Ca3Pd2Zn4 [C2/m, monoclinic] by ML-r2SCAN => resistivity × MFP, worst axis 19.8 ×10⁻¹⁶ Ω m²
Zn2Ga6CuAg3Pd2Au [Cmcm, orthorhombic] by ML-r2SCAN => resistivity × MFP, worst axis 16.4 ×10⁻¹⁶ Ω m²
Ca2PdGa6 [C2/m, monoclinic] by ML-r2SCAN => resistivity × MFP, worst axis 20.9 ×10⁻¹⁶ Ω m²
Ba2Au2AsSi [P-6m2] by ML-r2SCAN+rVV10 => resistivity × MFP, worst axis 301 ×10⁻¹⁶ Ω m²
PdIrAs [P4/nmm, tetragonal] by ML-r2SCAN => resistivity × MFP, worst axis 43.1 ×10⁻¹⁶ Ω m²
LaTm10Si2Ir7 [R-3m] by ML-r2SCAN => resistivity × MFP, worst axis 38.9 ×10⁻¹⁶ Ω m²
GeMnNi6 [P4/mmm, tetragonal] by ML-r2SCAN => resistivity × MFP, worst axis 12.5 ×10⁻¹⁶ Ω m²
Al4GaAs3Ir8 [R3m] by ML-r2SCAN => resistivity × MFP, worst axis 36.7 ×10⁻¹⁶ Ω m²